Values estimated by a neural network for real and hypothetical materials:

## Fe4B6O12S (Cm)
ML-HSE06, on the structure from r²SCAN results
high-frequency dielectric constant: 3.30

## Mo2HfF6 (C2)
ML-HSE06 results
high-frequency dielectric constant: 3.28

## LiAg$_{7}$(P$_{2}$O$_{7}$)$_{4}$ (C2, no. 5)
ML-HSE06, on the structure from r²SCAN+U results
high-frequency dielectric constant: 4.49

## Eu3Al6AgB8O25 (R32)
ML-r2SCAN results
high-frequency dielectric constant: 3.43